- YAg(110)/YCu5(10-10) interface, fit 2: ML-r2SCAN+rVV10 contact potential difference V_CPD -0.63 eV